V6SnP(110) surface in Pm-3 | an ML model of the study of adsorption in HSE06 (starting from r²SCAN's structures) | HSE06 ΔE_ads(H) -1.19 eV
PdPtCuSn(116) surface in I-4m2 | ML-r2SCAN | H2O adsorption energy (r2SCAN) -0.36 eV
Sc10S19(100) surface in P21/m | an ML model of the study of adsorption in HSE06+D4 (starting from r²SCAN+rVV10's structures) | O adsorption energy (HSE06+D4) 0.70 eV
Sn(SCO)F(001) surface in Pnma | ML-r2SCAN | meta-GGA (r2SCAN) adsorption energy for *Cl 0.25 eV
Mg7Be16NiO24(211) surface in P-4 | an ML model of the study of adsorption in HSE06+D4 (starting from r²SCAN+rVV10's structures) | O adsorption energy (HSE06+D4) 1.30 eV
Y2Ti2UO10(0001) surface in R-3m | an ML model of the study of adsorption in HSE06+D4 (starting from r²SCAN+rVV10's structures) | CO adsorption energy (HSE06+D4) -0.16 eV
Mg3ZnSnGe3Sb8(11-1) surface in P21 | ML-r2SCAN | meta-GGA (r2SCAN) adsorption energy for *H 0.02 eV
BaMn4Te8(0001) surface in R-3m | ML-RPBE | E_ads(H) from RPBE 0.45 eV
Sr3TiIrO7 in Cmcm, (010) surface | ML-RPBE | E_ads(H) from RPBE -0.40 eV
Te3Ga in I-42d, (001) surface | an ML model of the study of adsorption in HSE06+D4 (starting from r²SCAN+D4's structures) | CO adsorption energy (HSE06+D4) -0.11 eV
LaRu2BiC(111) surface in Cmcm | ML-RPBE | E_ads(N) from RPBE -0.65 eV
Mn3CoNi2(100) surface in P4/mmm | an ML model of the study of adsorption in HSE06 (starting from r²SCAN's structures) | ΔE_ads(CO) at the HSE06 level -2.00 eV